Calculated results with some random noise added

## α-Al2O3, Cl_O-V_O complex
approximate HSE06 results
remark: the host may rearrange around Cl_O–v_O(-1)
depth of the 0/-1 level below the CBM: 1.14 eV

## monoclinic HfO2, nearest-neighbour configuration of the Ti_Hf substitutional defect and the O interstitial
approximate HSE06 results
binding energy (positive if they attract) (Fermi level at the host's own trapped hole's level): 0.34 eV

## wurtzite AlN, one Zr atom in place of a host Al atom as a nearest neighbour of one Hf atom in place of a host Al atom
approximate HSE06 results
binding energy of the pair in charge state +2: -0.69 eV

## 4H-SiC, B at a Si site next to substitutional Ga on the Si sublattice
approximate HSE06 results
binding energy (positive if they attract) (B_Si(0) + Ga_Si(-1) → B_Si–Ga_Si(-1)): -0.09 eV

## wurtzite GaN (space group P63mc), O on N's site next to Sn on Ga's site
approximate HSE06 results
(+2/0) level measured from the valence band maximum: 2.45 eV